Surrogate-model predictions for real and hypothetical materials (not simulated directly):

At the ML-r2SCAN+rVV10 level, SiY(100) [Fm-3m] shows a surface formation energy of 0.96 J m-2.
According to ML-r2SCAN+D4, GeMnTe<sub>3</sub>(001) [I4<sub>1</sub>/a] has a surface formation energy of 0.15 J m-2.
At the ML-r2SCAN level, Ag<sub>4</sub>Cu<sub>2</sub>S<sub>9</sub>SiTe<sub>2</sub>(11-26) [R3m] shows a surface formation energy of 0.29 J m-2.
According to ML-r2SCAN, N<sub>3</sub>V<sub>2</sub>Zr(10-12) [P-3m1] has a surface formation energy of 1.35 J m-2.
According to ML-r2SCAN, the (010) surface of Fe5Pd2 [Ibam] has a surface formation energy of 1.88 J m-2.
At the ML-r2SCAN level, GaHg<sub>2</sub>LiSe<sub>4</sub>(001) [I-4] shows a surface formation energy of 0.33 J m-2.
According to ML-r2SCAN, In<sub>3</sub>NbSc<sub>4</sub>(104) [P4/mmm] has a surface formation energy of 1.28 J m-2.
According to ML-r2SCAN, AlBe<sub>3</sub>(2-1-13) [R3] has a surface formation energy of 1.52 J m-2.
According to ML-r2SCAN, Hg<sub>7</sub>N<sub>3</sub>Zr<sub>6</sub>(0001) [R-3m] has a surface formation energy of 0.58 J m-2.
According to ML-r2SCAN, F<sub>6</sub>RbSb(110) [Fm-3m] has a surface formation energy of 0.10 J m-2.
At the ML-r2SCAN level, the (0001) surface of Ti3Mg [P63/mmc] shows a surface formation energy of 1.69 J m-2.
At the ML-r2SCAN level, Pd<sub>2</sub>Sc<sub>7</sub>Te<sub>2</sub>(011) [Imm2] shows a surface formation energy of 0.99 J m-2.
At the ML-r2SCAN level, Cu<sub>8</sub>GeS<sub>6</sub>(120) [Pmn2<sub>1</sub>] shows a surface formation energy of 0.31 J m-2.
At the ML-r2SCAN+rVV10 level, In<sub>2</sub>LaPb<sub>2</sub>(105) [I4/mmm] shows a surface formation energy of 0.56 J m-2.
At the ML-r2SCAN+rVV10 level, O<sub>2</sub>Ti(11-20) [P6<sub>3</sub>mc] shows a surface formation energy of 0.96 J m-2.
According to ML-r2SCAN, Pt<sub>4</sub>SnTi<sub>5</sub>(001) [P4/nmm] has a surface formation energy of 0.97 J m-2.